Estimated by a model fitted to DFT

ML-r2SCAN+rVV10 gives P6/mmm YGa2(10-11) on Pm-3n Nb3Au(100) a work of separation of 3.1 J/m².